Machine-learning estimates for real and hypothetical materials (not first-principles results):

amorphous aluminum yttrium titanium oxide (Y/(Al+Y+Ti) = 0.24, Ti/(Al+Y+Ti) = 0.03) by ML-r2SCAN+rVV10 (remark: a learned potential made the glass) -> dens. 3.75 g cm⁻³
amorphous aluminum hafnium silicon oxide (Hf/(Al+Hf+Si) = 0.45, Si/(Al+Hf+Si) = 0.1) by ML-r2SCAN+rVV10 (remark: a learned potential made the glass) -> dens. 6.34 g cm⁻³
a-Ge–Sb–Te–S (9 at.% Ge, 10 at.% Sb, 33 at.% Te and 48 at.% S) by ML-r2SCAN+rVV10 (remark: a learned potential made the glass) -> dens. 4.17 g cm⁻³
a-Nb–Te–S (17 at.% Nb, 59 at.% Te and 24 at.% S) by ML-r2SCAN+rVV10 (remark: a learned potential made the glass) -> dens. 5.00 g cm⁻³